Estimates, from a fitted model

This thesis concerns Ce4AlInS9, which has an ML-estimated forbidden gap of 2.48 electron volts.
Here we consider Gd0.81Eu0.19H3O3, which has an ML-estimated bandgap of 5.05 electron-volts.
The ML-estimated fundamental gap of AgSb0.7P0.3S2 is 1.54 eV (room temperature).
Mo0.73W0.27S0.62Se1.38 exhibits an ML-estimated band gap energy of 1.71 electron volts.
KP4BrO6 / ML-estimated band gap / 4.69 eV
Importantly, the ML-estimated energy gap of Sm0.25Ce0.75Cd3P3 is 0.46 eV.